# Surrogate-model predictions for possibly hypothetical materials (not calculations)

[ML-r2SCAN] CrBe on a SiO2 substrate (remark: a learned potential made the glass; this method failed a lab check): eWF = 3.99 eV
[ML-r2SCAN] Cu2MnScSe4 (space group No. 121), (001) facet: work function φ = 5.89 eV
[ML-r2SCAN] AgDyS2 (space group No. 92): formation energy per atom = -1.55 eV/atom
[ML-r2SCAN with HSE06 band edges] Si(001)/Be4B interface, with interfacial Ti (remark: this method failed a lab check): n-type SBH = 0.34 eV
[ML-r2SCAN] a-Co40Fe33Si12B15 (remark: a learned potential made the glass): mass density (ρ) = 7.48 g/cm3
[ML-r2SCAN+rVV10] ordered GeSb0.25P1.75 (space group No. 26): formation energy per atom = 0.03 eV/atom
[ML-r2SCAN+rVV10] Al3Sc(111) on HfC(110) (rock salt structure) (remark: this method failed a lab check): reversible work per unit area to separate the interface into two free surfaces = 3.90 J m⁻²
[ML-r2SCAN+rVV10] CaNb2O4(010)/trigonal Si3N4(10-10) interface (remark: this method failed a lab check): work per unit area to separate the interface into two free surfaces = 2.44 J m⁻²
[ML-r2SCAN] amorphous SiO2/HfO2 with an oxide layer of 75% Ba and 25% In (remark: a learned potential made the glass; this method failed a lab check; the HfO2 is largely crystalline): threshold voltage shift ΔV_th = -1.149 V
[ML-r2SCAN] MgCrGeO6 (space group P-31c): K_0 = 148 GPa
[ML-r2SCAN+rVV10] amorphous Si91Ta9 oxynitride with 12% N (remark: a learned potential made the glass): mass density (ρ) = 2.88 g/cm3
[ML-r2SCAN] Cu3Pd (space group No. 223), neutral vacancy on the copper sublattice, μ_Cu at the Cu-rich limit: energy of formation = 1.03 eV